Estimated by a model fitted to DFT

surrogate hybrid DFT (HSE06) gives Al on Si's site next to interstitial Cl in Si2N2O (Cmc21) a complex binding energy (isolated defects minus complex) for EF = Ev + Eg/2 of -0.04 eV.
ML-hybrid DFT (HSE06) predicts that Mg on Hf's site next to interstitial Li in HfZrO4 (Pc) (an ordered alloy) has a complex binding energy (isolated defects minus complex) for Fermi level at the host's own trapped hole's level of 0.25 eV.